A fitted model's guesses (not first-principles results)

Crystal & Symmetry & Case & Theory & Remark & Result \\
\hline
LiSmS$_2$ & R$\bar{3}$m, rhombohedral & H at an interstitial site (H$_{\mathrm{i}}$) & ML-r²SCAN+rVV10 with HSE06 band edges & further charges may be stable; 4f levels left out & E(1+/0) - E$_{VBM}$ 2.25 eV \\
LiTlHfSe$_3$ & P2$_1$/m, monoclinic & - & ML-HSE06 hybrid DFT & - & predicted bandgap 1.51 eV \\
V$_9$GaGeSi & Pmm2, orthorhombic & - & ML-r2SCAN meta-GGA & - & bulk modulus B 184 GPa \\
Os(0001) contact to monolayer SnSe$_2$ & - & - & ML-r²SCAN+rVV10 with HSE06 band edges & this method failed a lab check & electron barrier height 0.32 eV \\
Ge$_{26}$As$_{33}$Hf$_{41}$ glass & - & - & ML-r²SCAN+rVV10 & a learned potential made the glass & ΔE$_f$ -0.62 eV atom⁻¹ \\
crystalline PdB on top of Al$_2$O$_3$, interfacial oxygen 4.5 nm⁻² & - & - & ML-r2SCAN meta-GGA & a learned potential made the glass; this method failed a lab check & effective work function 4.99 eV \\
AlAs/GaAs0.75Sb0.25 on GaAs0.1875P0.8125(001) & - & - & ML-HSE06+SOC & this method failed a lab check & hole barrier from AlAs into GaAs$_{0.75}$Sb$_{0.25}$ -1.03 eV \\
NdCdH$_2$BrO$_4$ & C2/c, monoclinic & - & ML-r2SCAN meta-GGA & - & static dielectric constant ε$_0$ 10.3 \\
BaGe$_2$As$_2$ & P4$_2$mc, tetragonal & O dopant on an As site (O$_{\mathrm{As}}$) & ML-r²SCAN+rVV10 with HSE06 band edges & further charges may be stable & E(1+/0) - E$_{VBM}$ 0.33 eV \\
MnHfN$_2$ & R$\bar{3}$m, rhombohedral & - & ML-HSE06 hybrid DFT & - & ε$_∞$ 8.2 \\
Ir & Fm$\bar{3}$m, cubic & barium dissolved at low concentration & ML-r2SCAN meta-GGA & - & E$_{sol}$ relative to the pure solute element 5.51 eV \\
Pt3Sn(111) on MoB(110) (α-MoB structure) & - & - & ML-r²SCAN+rVV10 & this method failed a lab check & work of separation W$_{sep}$ 3.32 J/m² \\